# Estimates from a network trained on simulations for known or invented materials (not simulated directly)

With ML-r2SCAN, we obtain for rhombohedral titanium molybdenum nitride (Ti7MoN8) in No. 166 a shear modulus of 192 GPa.
Calculations on amorphous As–Sb–Se–S (35 at.% As, 22 at.% Sb, 14 at.% Se and 29 at.% S) with ML-r2SCAN+D3 (remark: a learned potential made the glass) yield a formation energy of -0.06 eV/atom.
Calculations on a dilute Ge solute in W in Im-3m with ML-r2SCAN yield a heat of solution from its element of 1.20 eV.
Calculations on amorphous SiO2/HfO2 with a dipole layer of Sc oxide (3.6×10¹⁴ cations/cm²) with ML-r2SCAN (remark: a learned potential made the glass; this method failed a lab check; the HfO2 is largely crystalline) yield a threshold shift of -0.118 V.
With ML-r2SCAN, we obtain for orthorhombic NdZr2P2Se3S in No. 71 a resistivity at 300 K of 39.1 μΩ cm.
Calculations on β-Al0.25Ga1.75O3/β-Al0.5In0.5GaO3 on β-Al1.5Ga0.5O3(−201) with an ML model of a dielectric-dependent hybrid + SOC (remark: this method failed a lab check) yield a hole barrier from the first layer into the second of -0.50 eV.
Calculations on Sr3SiO(100) on Sr2Si(001) with ML-r2SCAN+rVV10 (remark: this method failed a lab check) yield a work of separation of 1.17 J/m².
With ML-r2SCAN+rVV10, we obtain for amorphous SiNaON (34.8 at.% Si, 9.3 at.% Na, 19 at.% O and 36.9 at.% N) (remark: a learned potential made the glass) a formation energy of -1.62 eV/atom.
Calculations on a film of PtSi(100) on Mg3P2(110) with ML-r2SCAN+rVV10 with HSE06 band edges (remark: this method failed a lab check) yield an electron barrier of 0.69 eV.
Calculations on β-Ga2O3/β-(Al0.625Ga0.375)2O3, pseudomorphic on β-Al0.75Ga1.25O3(−201) with an ML model of a dielectric-dependent hybrid + SOC (remark: this method failed a lab check) yield a hole barrier from the first layer into the second of 0.32 eV.
Calculations on the Ir(100)/1L-arsenene junction with ML-r2SCAN+rVV10 yield a unrelaxed work of separation of 2.55 J/m².
Calculations on CaHfO3/SrTiO3, pseudomorphic on KTaO3(001) with an ML model of a dielectric-dependent hybrid + SOC (remark: this method failed a lab check) yield an electron barrier from the first layer into the second of -2.57 eV.
With ML-r2SCAN, we obtain for orthorhombic CuAlSi2As4(100) surface in No. 31 a surface energy of 0.76 J/m².
With ML-HSE06, we obtain for rhombohedral La-Y-Mg compound LaYMg6 in No. 166 a predicted band gap of 0.00 eV.
Calculations on amorphous scandium yttrium oxide (Sc0.65Y0.35O1.5) with ML-r2SCAN (remark: a learned potential made the glass) yield a formation energy of -3.47 eV/atom.
Calculations on La2CuTiO6 in P21/c with ML-r2SCAN and HSE06 yield a static permittivity of 35.5.